Learned estimates of DFT results:

Task: estimate the ML model of a dielectric-dependent hybrid with spin–orbit coupling result for La0.5Bi0.5Ga0.5In0.5O3/LaIn0.5Lu0.5O3 on SrHfO3(001) (remark: this method failed a lab check).
Answer: conduction-band offset (LaIn₀.₅Lu₀.₅O₃ minus La₀.₅Bi₀.₅Ga₀.₅In₀.₅O₃) 1.84 eV

Task: estimate the ML model of a dielectric-dependent hybrid with spin–orbit coupling result for the Ba₀.₅Pb₀.₅SnO₃/BiInO₃ interface grown on PbHfO₃(001) (remark: this method failed a lab check).
Answer: conduction-band offset (BiInO₃ minus Ba₀.₅Pb₀.₅SnO₃) 1.19 eV

Task: estimate the ML model of a dielectric-dependent hybrid with spin–orbit coupling result for the β-Al₀.₂₅In₀.₅Ga₁.₂₅O₃/β-Al₀.₇₅In₀.₅Ga₀.₇₅O₃ interface grown on β-Ga₂O₃(001) (remark: this method failed a lab check).
Answer: conduction-band offset (β-Al₀.₇₅In₀.₅Ga₀.₇₅O₃ minus β-Al₀.₂₅In₀.₅Ga₁.₂₅O₃) 0.24 eV

Task: estimate the ML model of a dielectric-dependent hybrid with spin–orbit coupling result for the Ca₀.₅Pb₀.₅Zr₀.₂₅Ti₀.₇₅O₃/BiSc₀.₂₅Lu₀.₇₅O₃ interface grown on SrHfO₃(001) (remark: this method failed a lab check).
Answer: conduction-band offset (BiSc₀.₂₅Lu₀.₇₅O₃ minus Ca₀.₅Pb₀.₅Zr₀.₂₅Ti₀.₇₅O₃) 1.02 eV